Neural-network predictions for known or invented materials.

Formula	Space group	Theory	Predicted band gap [eV]
Mn3I2Br4	P-1, no. 2	ML-HSE06	3.73